Estimates, from a fitted model

compound | ML-estimated average atomic volume [Å³]
Mn2Si3H24O12F12: 9.6
AlAs2O4: 14.6
BrKO2: 19.4
As2BaCsNaO7: 17.0
NiO6Sr3Zn: 13.0
RhSbSe4: 23
Cu2Na4O5Rb2: 16.2
NiCa2HAl3: 18.1
B3F3HgSe4: 21
Ga2ORu: 13.5
H8PdBr6N2: 16.6
As3F16O12Pb2Re3: 14.8
Cu2Mo3Te4: 22
BaCuSb: 29
MgW0.6Mo0.4O4: 11.3
CeP2Rb2: 32
Cl7SnY: 29
CuH6NNa2PPd4: 11.3
C5Ta6: 11.8
Ba2KNb3O10: 14.8
TeSiS: 29
SrIrF6: 13.4
ZnGa3MoH5O11: 10.3
Rb4H3BrO3 (P21/m): 21
FeSbC48F40: 13.0
Sr0.9Ba0.1BiSe2F (P4/nmm, No. 129): 25
Gd3Hg2Sb6: 27
GeO4Pb2: 17.1
Cl3Nb3Te10: 29
Al4C4Sn: 12.6
Mo21Rb5S23: 22
H5C6BrOCl (P212121, No. 19): 12.7